ML-DFT-r2SCAN gives the Pt3Ru3Zr2(21-30) surface (P63/mmc) a surface energy of 2.44 J m⁻².
ML-DFT-r2SCAN predicts that Y2ScAs3 (Pmmn) has a shear modulus of 56 GPa.
ML-r2SCAN+U gives a neutral O-site vacancy in GdMgO3 (R-3m) (O-rich) a formation energy E_f of 0.34 eV.
ML-r2SCAN with hybrid band edges gives the a-In0.7Ti0.3ON0.43/GaN interface (remark: a learned potential made the glass; this method failed a lab check) a CBM of the insulator relative to the semiconductor of -0.93 eV.